These calculated values have been blurred a little, so none is exact

ferroelectric orthorhombic HfO2, nearest-neighbor pair of a H atom at an interstitial site and an Y_Hf substitution
functional: approximate HSE06
defect-pair binding energy for Y_Hf(0) + H_i(+1) → Y_Hf–H_i(+1): 0.34 eV